Machine-learning estimates, not calculations

Within ML-r2SCAN+rVV10, trigonal HfSe2 (0001) on tetragonal RbAlF4 (100) is found to have a W_sep of 0.21 J m⁻².
cubic NbIr3 (110) on orthorhombic FeB (001) was studied in ML-r2SCAN+rVV10, where its W_sep equals 4.57 J m⁻².
Within ML-r2SCAN+rVV10, tetragonal MoSi2 (110) on rhombohedral BaTiO3 (11-20) (remark: this method failed a lab check: work of separation) is found to have a W_sep of 1.33 J m⁻².
cubic GaSb (110) on cubic ZnRh2O4 (110) was studied in ML-r2SCAN+rVV10, where its W_sep equals 2.12 J m⁻².
the Si2N2O (010) (sinoite structure)–La (111) interface was studied in ML-r2SCAN+rVV10 (remark: this method failed its lab check), where its W_sep equals 2.61 J m⁻².
Within ML-r2SCAN+rVV10, Fm-3m PaN(111) on F-43m BeS(111)B (remark: this method failed a lab check: work of separation) is found to have a W_sep of 2.18 J m⁻².
Within ML-r2SCAN+rVV10, cubic Ti3AlN (111) on cubic Au (111) is found to have a W_sep of 3.91 J m⁻².
cubic Cr3Si (100) on hexagonal NbN (10-12) was studied in ML-r2SCAN+rVV10, where its W_sep equals 4.1 J m⁻².
Within ML-r2SCAN+rVV10, tetragonal NbGa3 (101) on trigonal BeF2 (10-10) (remark: this method failed a lab check: work of separation) is found to have a W_sep of 0.6 J m⁻².
Within ML-r2SCAN+rVV10, P63/mmc Ti(0001) on P4/nmm AgLaOS(001) (remark: this method failed a lab check: work of separation) is found to have a W_sep of 2.53 J m⁻².
Within ML-r2SCAN+rVV10, cubic YbIn (100) on orthorhombic ZrSi2 (001) is found to have a W_sep of 2.05 J m⁻².
I4/mcm Co2B(101) on F-43m AlAs(111)B was studied in ML-r2SCAN+rVV10 (remark: this method failed a lab check: work of separation), where its W_sep equals 2.43 J m⁻².
Within ML-r2SCAN+rVV10, trigonal CaMg2As2 (10-11) on rhombohedral KErTe2 (10-11) is found to have a W_sep of 0.54 J m⁻².
Within ML-r2SCAN+rVV10, cubic V3Sb (111) on orthorhombic W2C (101) is found to have a W_sep of 5.41 J m⁻².
the ReO3 (110) (rhenium trioxide structure)–Re (0001) interface was studied in ML-r2SCAN+rVV10 (remark: this method has passed no lab check, and failed one on pairs that react), where its W_sep equals 1.56 J m⁻².
hexagonal WN (0001) on rhombohedral RbYS2 (0001) was studied in ML-r2SCAN+rVV10 (remark: this method failed a lab check: work of separation), where its W_sep equals 0.82 J m⁻².